# Learned estimates of DFT results for known or invented materials (not simulated directly)

crystal, space group, case, theory, remark, result
Na4GeSe4, "C2/c, monoclinic", -, ML-HSE06, -, predicted E_gap 2.61 eV
Mg2AlFeSi2, "P2/c, monoclinic", (1 1 -1)-oriented surface, ML-r2SCAN, -, vacuum work function 3.94 eV
Pb3Mn/a-Al2O3, -, -, ML-r2SCAN, a learned potential made the glass, unrelaxed W_sep 0.21 J/m2
BiS2Cl4, "P-1, triclinic", -, ML-r²SCAN+rVV10, -, ΔHf -0.76 eV atom⁻¹
CrScAlIrO6, P3m1, -, ML-r2SCAN, -, ΔHf -2.51 eV atom⁻¹
RaTl9Pb2, "P1, triclinic", -, ML-HSE06, -, predicted E_gap 0.00 eV
"rhombohedral Zr3O(10-11)/tetragonal Tb2O2Te(101) interface, lattice match 2", -, -, ML-r²SCAN+rVV10, this method failed a lab check, work of separation per unit area 1.88 J/m2
V5Sn7, "I4mm, tetragonal", -, ML-PBEsol+SOC, -, intrinsic resistivity at 300 K 149 μΩ cm
SnS monolayer on a Cd(0001) electrode, -, -, ML-r²SCAN+rVV10 with HSE06 band edges, this method failed a lab check, n-type Schottky barrier 0.73 eV
BaSrNi2Ge7, "Fmmm, orthorhombic", -, ML-r2SCAN, -, ħω_p 3.61 eV
ZnZrN, "Pmma, orthorhombic", -, ML-r2SCAN, -, predicted E_gap 0.00 eV
Ti2Ta5Mn5, "C2/m, monoclinic", -, ML-r2SCAN, -, ħω_p 3.56 eV